At the ML model of a dielectric-dependent hybrid + spin-orbit coupling level, the β-In0.5Al0.5GaO3/β-Al0.25In0.5Ga1.25O3 heterojunction grown on β-Al0.5In0.25Ga1.25O3(010) (remark: this method failed a lab check) shows a hole barrier from the first layer into the second of 0.07 eV. According to ML-HSE06, monoclinic potassium sodium thallium oxide K2NaTlO3 in P2_1/c has an estimated band gap of 2.59 eV. At the ML-r²SCAN level, hexagonal titanium molybdenum nitride TiMoN2 in P6_3/mmc shows a shear modulus of 127 GPa. According to ML-r²SCAN with HSE06's shift, non-crystalline La0.6S0.33In0.07 (remark: a learned potential made the glass; this method failed a lab check) has an estimated Tauc gap of 2.44 eV. According to ML-r²SCAN, Cr3FeAg4SnS10 in C2/c has a shear modulus of 21.9 GPa. According to ML-r²SCAN, the Ta host with Ba solute at T = 900 K has a free energy of segregation to grain boundaries of -1.66 eV. According to ML-r²SCAN on a learned potential's paths, Si migration by the vacancy mechanism in TiFeSi in P-62m (path: the easiest) has a migration barrier of 1.56 eV. At the ML-r²SCAN level, tetragonal Y8Si5Se in I-4 shows a shear modulus of 41.0 GPa. At the ML-HSEsol level, triclinic ZnSTe2 in P1 (remark: without LO-TO splitting) shows a highest zone-center phonon of 360 cm-1. At the ML-r²SCAN level, orthorhombic lanthanum gold silicide La2AuSi3 in Fmmm shows an estimated band gap of 0.00 eV. At the ML-r²SCAN+rVV10 level, tetragonal strontium erbium scandium oxide Sr6ErSc3O12 in I-4m2 shows an electron effective mass of 0.85 m_e. At the ML-r²SCAN+U level, rhombohedral calcium cobalt scandium oxide Ca6Co3ScO12 in R32 shows a bulk modulus of 142 GPa. At the ML model of a dielectric-dependent hybrid + spin-orbit coupling level, the β-Ga1.75Al0.25O3/β-Ga1.5In0.5O3 heterojunction grown on β-AlIn0.5Ga0.5O3(−201) (remark: this method failed a lab check) shows an electron barrier from the first layer into the second of -0.25 eV. At the ML-r²SCAN+D3 level, non-crystalline Se0.44S0.32Ga0.24 (remark: a learned potential made the glass) shows an estimated gap without tail states of 1.39 eV. At the ML-r²SCAN+rVV10 level, andalusite-type Al2SiO5(001) with a K(110) overlayer (remark: this method failed a lab check) shows a work of separation of 0.89 J/m². According to ML-r²SCAN+U, tetragonal titanium tin oxide Ti2SnO6 in P4_2/mnm has an estimated band gap of 2.23 eV. At the ML-r²SCAN level, Zn4Ti2O7(OH)2·H2O in Imm2 shows a formation energy of -1.95 eV/atom. According to ML-r²SCAN, hexagonal Li4IrCu intermetallic in P6/mmm has a formation energy of -0.07 eV/atom. According to ML-r²SCAN+rVV10, monolayer h-BN on RhTe2 has a unrelaxed work of separation of 0.25 J/m². At the ML model of a dielectric-dependent hybrid + spin-orbit coupling level, the Pb0.5Ba0.5SnO3/LaInO3 heterojunction grown on PrScO3(001) (remark: this method failed a lab check) shows an electron barrier from the first layer into the second of 1.88 eV. According to ML-r²SCAN, the neutral magnesium vacancy in tetragonal Mg3BN3 in P4/mmm (Mg-rich) has a formation energy of 2.49 eV. According to ML-r²SCAN+U, trigonal barium cobalt tantalum oxide Ba3CoTa2O9 in P-3m1 has a hole mass of 5.0 m_e. According to ML-HSE06, RbLaCuMoO6 in P21/m has an estimated band gap of 3.50 eV. At the ML-r²SCAN level, tetragonal SrCu4Ag8 intermetallic in I4/mmm shows a plasma frequency of 5.88 eV. At the ML-HSE06 level, an aluminum atom occupying a zinc lattice site in tetragonal magnesium mercury zinc selenide Mg2HgZnSe4 in I-42m (remark: further charges may be stable) shows a transition level above valence band (+1/0) of 2.14 eV. According to ML-r²SCAN, the tetragonal Sb4Ga (121) surface in I4/m has a work function of 4.48 eV. According to ML-r²SCAN with HSE06 band edges, HfNi2Ga on InGaP2(110) (remark: this method failed a lab check) has an electron barrier of 0.73 eV. At the ML-r²SCAN level, crystalline MoZrC2 on top of amorphous HfSiO4 (remark: a learned potential made the glass) shows a unrelaxed work of separation of 1.17 J/m². At the ML-r²SCAN with HSE06's shift level, a-Hf0.68As0.25B0.07 (remark: a learned potential made the glass; this method failed a lab check) shows an estimated Tauc gap of 2.79 eV. At the ML-r²SCAN level, orthorhombic Mg5Pd2V intermetallic in Pbam shows a formation energy of -0.31 eV/atom. At the ML-r²SCAN level, hexagonal SrY2Sn4 intermetallic in P6mm shows a bulk modulus of 52 GPa. According to ML-r²SCAN, amorphous As86La10Ta4 oxide (remark: a learned potential made the glass) has a formation energy of -2.02 eV/atom.